All values below are estimates from a machine-learned model of what the named method would give, not calculations or measurements. Some random noise has been added.

For reference, the surrogate HSE06 hybrid DFT pair binding energy for neutral pair from neutral constituents (isolated defects minus complex) for the Sn_{C}–Ni_{C} center in diamond (C) is 1.7 eV.
For the complex formed by Bi incorporated on the P sublattice and Sn incorporated on the Ga sublattice in gallium(III) phosphide, surrogate HSE06 hybrid DFT gives the complex binding energy (neutral pair from neutral constituents, positive = bound) as 0.27 eV.
Question: For Ag on Sc's site next to S on O's site in cubic Sc2O3 (Ia-3), what is the binding energy (positive if they attract) (between neutral defects) in surrogate HSE06 hybrid DFT? Answer: about 1.23 eV.
Note that the surrogate HSE06 hybrid DFT pairing energy for neutral defects (> 0 is attractive) for the Mn$_{Cu}$–Cl$_{i}$ complex in copper(I) oxide (Pn$\bar{3}$m, no. 224) is about 2.2 eV.
In surrogate HSE06 hybrid DFT, the binding energy (positive if they attract) (between neutral defects) associated with interstitial Na next to interstitial Pt in alpha-quartz GeO2 (P3121) is 1.8 eV.
Q: What is the surrogate HSE06 hybrid DFT binding energy (positive if they attract) (between neutral defects) for Zr on Ti's site next to interstitial H in anatase TiO2 (I41/amd)? A: about 1.0 eV.
For a system consisting of the Pd_Ga–H_i center in CuAu-I ordered In0.5Ga0.5As (long-range-ordered alloy), the surrogate HSE06 hybrid DFT Eb for neutral pair from neutral constituents (positive means attraction) is about 1.2 eV.
The entry for a vacancy of Be next to Co on Be's site in wurtzite BeO (P63mc) records the surrogate HSE06 hybrid DFT binding energy Eb for neutral defects (> 0 is attractive) as 7.1 eV.
System: the Hf–Hf complex (Hf$_{\mathrm{i}}$–Hf$_{\mathrm{Ge}}$) in rutile GeO$_{2}$ (P4$_{2}$/mnm); functional: surrogate HSE06 hybrid DFT; binding energy (positive if they attract) (between neutral defects): -0.2 eV.
Applied to a pair made of a Sr dopant on a Zn site and a S dopant on a Se site (SrZn–SSe) in zinc(II) selenide (ZnSe), surrogate HSE06 hybrid DFT gives the binding energy (positive if they attract) (between neutral defects) as about 0.9 eV.
If you need the binding energy (isolated defects minus complex) for neutral defects for the Cl-Bi pair (Cl_Te–Bi_Te) in ZnTe, surrogate HSE06 hybrid DFT gives 1.8 eV.
